## In2Se5 (P3221), selenium vacancy, under the most favorable growth conditions for the defect
ML-r2SCAN+rVV10 with HSE06 band edges results
remark: further charges may be stable
formation energy for EF in the middle of the band gap: 0.81 eV